Approximate values from a learned model for possibly hypothetical materials (not calculations):

| Formula | Functional | Remark | Electron barrier [eV] |
|---|---|---|---|
| 6H-SiC(000$\bar{1}$) with a Ca$_{2}$N overlayer | ML-r2SCAN with HSE06 band edges | this method failed a lab check | 2.70 |
| AlGaN$_{2}$(000$\bar{1}$) with a FeGe overlayer | ML-r2SCAN with HSE06 band edges | this method failed a lab check | 1.34 |
| 6H-SiC(0001) with an YIn$_{3}$ overlayer | ML-r2SCAN with HSE06 band edges | this method failed a lab check | 0.99 |
| F-terminated diamond(110) with a CuGa$_{2}$ overlayer | ML-r2SCAN with HSE06 band edges | this method failed a lab check | 0.82 |
| Ge(111) with a TaNi$_{2}$ overlayer | ML-r2SCAN with HSE06 band edges | this method failed a lab check | 0.58 |
| AuIn2 on Si(111), with segregated H | ML-r2SCAN with HSE06 band edges | this method failed a lab check | 0.71 |
| β-Ga$_{2}$O$_{3}$(001) with a ZrGe overlayer | ML-r2SCAN with HSE06 band edges | this method failed a lab check | -0.01 |
| CdZnTe$_{2}$(001) with a LaPt$_{2}$ overlayer | ML-r2SCAN with HSE06 band edges | this method failed a lab check | 0.31 |
| CaPb3 on α-Ga2O3(0001) | ML-r2SCAN with HSE06 band edges | this method failed a lab check | 0.61 |
| Si(001) with a SnP$_{3}$ overlayer | ML-r2SCAN with HSE06 band edges | this method failed a lab check | 0.23 |
| AlN(10$\bar{1}$0) with a PdBi$_{2}$ overlayer | ML-r2SCAN with HSE06 band edges | this method failed a lab check | 2.95 |
| CdSe(000$\bar{1}$) with an ErPt$_{3}$ overlayer | ML-r2SCAN with HSE06 band edges | this method failed a lab check; 4f levels left out | 0.01 |
| diamond(001) with a Pt$_{5}$Ga$_{3}$ overlayer | ML-r2SCAN with HSE06 band edges | this method failed a lab check | 4.63 |
| β-Ga$_{2}$O$_{3}$(100) with a FeB$_{4}$ overlayer | ML-r2SCAN with HSE06 band edges | this method failed a lab check | 0.22 |
| MoNi4 on Si(001) | ML-r2SCAN with HSE06 band edges | this method failed a lab check | 0.55 |
| Nb5Te4 on 6H-SiC(0001) | ML-r2SCAN with HSE06 band edges | this method failed a lab check | 0.55 |